# Neural-network predictions

| Formula | Symmetry | Functional | Remark | Estimated band gap E$_{g}$ [eV] |
|---|---|---|---|---|
| ordered Ba$_{0.5}$Sr$_{0.5}$ZnPF | P-1 | ML-DD-RSH-CAM with spin-orbit coupling | - | 2.00 |
| Mg$_{4}$CsSb$_{2}$As | P4/mmm | ML-HSE06 | - | 1.39 |
| RhNb$_{7}$MnSe$_{2}$S$_{10}$ | P2/m | ML-HSE06 | - | 0.00 |
| Na$_{6}$O$_{2}$Se | P31m | ML-HSE06 | - | 2.50 |
| sodium actinium lutetium oxide (Na$_{2}$AcLuO$_{4}$) | R-3m | ML-HSE06 | - | 4.61 |
| KNaCu6S4 | R-3m | ML-DD-r2SCANH with spin-orbit coupling | - | 2.38 |
| scandium gallium rhodium oxide (ScGaRh$_{6}$O$_{12}$) | P-1 | ML-G0W0 with spin-orbit coupling | - | 1.90 |
| Ta$_{4}$Te$_{3}$I$_{7}$Br$_{6}$ | P2$_{1}$/m | ML-HSE06 | - | 0.87 |
| Pu$_{4}$YCsTe$_{2}$S$_{4}$ | Cm | ML-HSE06 | - | 0.00 |
| strontium hafnium tantalum oxide (Sr$_{2}$HfTa$_{3}$O$_{7}$) | I4mm | ML-HSE06 | - | 0.00 |
| lithium magnesium hydride (Li$_{2}$MgH$_{4}$) | Pbam | ML-GW (G₀W₀@r2SCAN) | - | 6.21 |
| K3Ho(PO4)2 | P21/m | ML-HSE06 | 4f levels left out | 7.06 |